According to ML-DFT-r2SCAN, Hf solute in Al at 450 K has a GB segregation free energy of -0.34 eV.